Surrogate-model predictions

With ML-r²SCAN, we obtain for tetragonal CePdSn2Si (I4mm, No. 107) a density of states at the Fermi level of 0.335 per eV per atom.

With ML-r2SCAN+U, we obtain for CaSc2SnO6 (P1) a Young's modulus of elasticity of 194 GPa.

Calculations on monoclinic Y6O13 (C2/m, No. 12) with ML-r2SCAN+U yield a bulk modulus (K) of 141 GPa.

Calculations on the (10-10) surface of MgZn4S5 (P3m1) (from the bulk band edges) with ML-HSE06 yield a CBM depth below vacuum of 3.30 eV.